{"compound": "Y3O4Br", "space_group": "Cmcm", "system": "V(Y)", "method": "ML-r2SCAN with HSE06 band edges", "remark": "further charges may be stable", "transition level above valence band (0/-1) [eV]": 1.44}
{"compound": "TaS2/Si(001) metal-semiconductor junction", "method": "ML-r2SCAN with HSE06 band edges", "remark": "this method failed a lab check", "electron barrier [eV]": 0.30}
{"compound": "Ir3Nb18Mn7Ti7(100)", "space_group": "P4/nmm", "method": "ML-r2SCAN", "work function [eV]": 4.31}
{"compound": "Ca2Si (dicalcium silicide)", "space_group": "Pnma", "system": "Al(Si), at the chemical potential limit most favorable to the defect", "method": "ML-r2SCAN with HSE06 band edges", "remark": "further charges may be stable", "formation energy with Fermi level in mid gap [eV]": 0.47}
{"compound": "KInTe2", "space_group": "P-1", "system": "Nd on In's site, in the growth that favours it most", "method": "ML-r2SCAN+rVV10 with HSE06 band edges", "remark": "further charges may be stable", "formation energy with Fermi level in mid gap [eV]": 0.98}
{"compound": "AlBiAs2(101)", "space_group": "I-42d", "system": "from the bulk band edges", "method": "ML-r2SCAN", "ionization energy [eV]": 4.62}
{"compound": "amorphous Sb47La29Ta24 oxynitride with 29% N", "method": "ML-r2SCAN", "remark": "a learned potential made the glass", "formation energy [eV/atom]": -2.09}
{"compound": "MgGeP2 (magnesium germanium diphosphide)", "space_group": "Pna21", "system": "(100) face", "method": "ML-r2SCAN", "surface energy [J/m2]": 0.75}
{"compound": "Mn", "space_group": "P4132", "system": "dilute Se solute", "method": "ML-r2SCAN", "heat of solution from its element [eV]": -0.20}
{"compound": "Sn in Ag at 750 K", "method": "ML-r2SCAN", "free energy of segregation to grain boundaries [eV]": -0.13}
{"compound": "LuCl2(100)", "space_group": "Pnma", "system": "from the bulk band edges", "method": "ML-HSE06", "ionization energy [eV]": 4.48}
{"compound": "P2O5 (phosphoric anhydride)", "space_group": "Cmcm", "system": "Se(P)", "method": "ML-HSE06", "remark": "further charges may be stable", "transition level above valence band (+1/0) [eV]": 3.55}